Estimated by a model fitted to DFT

P63/mmc BaAgSb(0001) on I222 Ag2BaSnS4(100) / ML-predicted r2SCAN+rVV10 / work of separation 0.65 J/m²
V(110)/TaSi₂(0001) interface / ML-predicted r2SCAN+rVV10 (remark: this method has passed no lab check, and failed one on pairs that react) / work of separation 5.54 J/m²